{"formula": "CuLaSn4", "sg": "F-43m", "xc": "ML-DFT-r2SCAN", "energy of formation [eV/atom]": -0.23}
{"formula": "lithium neptunium oxide (Li6NpO6)", "sg": "R-3, No. 148", "xc": "ML-r²SCAN+U", "energy of formation [eV/atom]": -2.50}
{"formula": "lithium rubidium chromium fluoride (Li2RbCrF6)", "sg": "Fm-3m, No. 225", "xc": "ML-r²SCAN+U", "energy of formation [eV/atom]": -3.14}
{"formula": "SiICl2", "sg": "P-1, No. 2", "xc": "ML-DFT-r2SCAN", "energy of formation [eV/atom]": -1.04}
{"formula": "strontium silver antimonide (SrAg4Sb2)", "sg": "R-3m, No. 166", "xc": "ML-DFT-PBEsol", "energy of formation [eV/atom]": -0.29}
{"formula": "zinc bismuth arsenide (Zn4Bi3As)", "sg": "P-43m, No. 215", "xc": "ML-r²SCAN+rVV10", "energy of formation [eV/atom]": 0.08}
{"formula": "BaB4O6F2", "sg": "P-1, No. 2", "xc": "ML-DFT-r2SCAN", "energy of formation [eV/atom]": -2.97}
{"formula": "hafnium manganese boride (HfMn3B4)", "sg": "Amm2, No. 38", "xc": "ML-DFT-r2SCAN", "energy of formation [eV/atom]": -0.55}
{"formula": "Zr6C2O3N", "sg": "C2/m, No. 12", "xc": "ML-DFT-r2SCAN", "energy of formation [eV/atom]": -2.09}
{"formula": "ScPtSb", "sg": "P63/mmc", "xc": "ML-DFT-r2SCAN", "energy of formation [eV/atom]": -1.00}
{"formula": "RaLaGa2", "sg": "P6/mmm", "xc": "ML-DFT-r2SCAN", "energy of formation [eV/atom]": -0.49}
{"formula": "manganese nickel antimonide (Mn3Ni4Sb5)", "sg": "P-43m, No. 215", "xc": "ML-DFT-r2SCAN", "energy of formation [eV/atom]": -0.26}
{"formula": "Zr5CoGe2", "sg": "Pbam", "xc": "ML-DFT-r2SCAN", "energy of formation [eV/atom]": -0.60}
{"formula": "YSiF", "sg": "Cmcm", "xc": "ML-rev-vdW-DF2", "energy of formation [eV/atom]": -2.28}
{"formula": "Zn8Si18O41(LaO3)2", "sg": "P1", "xc": "ML-DFT-r2SCAN", "energy of formation [eV/atom]": -2.77}
{"formula": "scandium ruthenium boride (ScRuB2)", "sg": "P-1, No. 2", "xc": "ML-DFT-r2SCAN", "energy of formation [eV/atom]": -0.73}
{"formula": "Au2Ag3Ga15In2Mg3", "sg": "Cmmm, No. 65", "xc": "ML-DFT-r2SCAN", "energy of formation [eV/atom]": -0.05}
{"formula": "Rh-Tc compound Rh2Tc", "sg": "R-3m, No. 166", "xc": "ML-DFT-r2SCAN", "energy of formation [eV/atom]": -0.09}
{"formula": "ThCo2Tl", "sg": "Pmma", "xc": "ML-DFT-r2SCAN", "energy of formation [eV/atom]": -0.14}
{"formula": "Ti-Pt-Co compound TiPtCo", "sg": "Cmcm, No. 63", "xc": "ML-r²SCAN+rVV10", "energy of formation [eV/atom]": -0.64}
{"formula": "Au3Os3Sn4Ga4Ba2", "sg": "P-4m2, No. 115", "xc": "ML-DFT-r2SCAN", "energy of formation [eV/atom]": -0.29}
{"formula": "Y-Pt-Al compound YPtAl3", "sg": "Pnma, No. 62", "xc": "ML-DFT-r2SCAN", "energy of formation [eV/atom]": -0.90}
{"formula": "Sc-Pd-Zn compound Sc2Pd4Zn3", "sg": "C2/m, No. 12", "xc": "ML-DFT-r2SCAN", "energy of formation [eV/atom]": -0.70}
{"formula": "Y2AlI4O2", "sg": "C2/m", "xc": "ML-r²SCAN+rVV10", "energy of formation [eV/atom]": -2.21}
{"formula": "Sr-Rh-Ga compound SrRh2Ga9", "sg": "P6/mmm, No. 191", "xc": "ML-DFT-PBEsol", "energy of formation [eV/atom]": -0.44}
{"formula": "thallium platinum antimonide (Tl2PtSb)", "sg": "P21/m, No. 11", "xc": "ML-r²SCAN+rVV10", "energy of formation [eV/atom]": -0.19}
{"formula": "strontium actinium indium oxide (SrAcInO4)", "sg": "Pbcn, No. 60", "xc": "ML-DFT-r2SCAN", "energy of formation [eV/atom]": -2.81}
{"formula": "rhenium manganese gallium boride (Re4MnGaB2)", "sg": "P-6m2, No. 187", "xc": "ML-DFT-r2SCAN", "energy of formation [eV/atom]": -0.10}
{"formula": "lead iron tantalum oxide (Pb2FeTaO6)", "sg": "I4mm, No. 107", "xc": "ML-r²SCAN+U", "energy of formation [eV/atom]": -2.11}
{"formula": "MnFe3In2", "sg": "C2/c", "xc": "ML-DFT-r2SCAN", "energy of formation [eV/atom]": 0.12}
{"formula": "zinc tin oxide (Zn4SnO5)", "sg": "R-3m, No. 166", "xc": "ML-r²SCAN+rVV10", "energy of formation [eV/atom]": -1.46}
{"formula": "HfNi3Ge2", "sg": "Pnma", "xc": "ML-DFT-r2SCAN", "energy of formation [eV/atom]": -0.51}